Machine-learning estimates, not calculations

The Ge_C substitutional defect and a single Ga atom replacing Si side by side in 4H-SiC was studied in estimated HSE06, where its binding energy (positive if they attract) (Fermi level at mid-gap) equals -0.2 eV.
Within ML-HSE06, Sc on Si's site next to interstitial O in beta-Si3N4 is found to have a charge-conserving binding energy for Sc_Si(-1) + O_i(0) → Sc_Si–O_i(-1) of 0.77 eV.
A complex of a P_Hf substitution and S replacing an O atom in monoclinic HfO2 was studied in ML-estimated HSE06, where its binding energy of the complex formed via P_Hf(-1) + S_O(0) → P_Hf–S_O(-1) equals 1.41 eV.
The As-on-O substitution paired with I occupying one O site at nearest-neighbour distance in wurtzite ZnO was studied in ML-HSE06, where its energy lowering upon pairing, As_O(-1) + I_O(+1) → As_O–I_O(0) equals 0.55 eV.
Within surrogate HSE06, silicon in place of one oxygen atom next to a nitrogen interstitial in sapphire (Al2O3) is found to have a binding energy with the Fermi level at mid-gap of 2.13 eV.